# Surrogate-model predictions for possibly hypothetical materials

With ML-HSE06 + spin-orbit coupling, we obtain for Hf4Ge4Te9S3 in I4/mmm a hole mass of 0.203 m_e.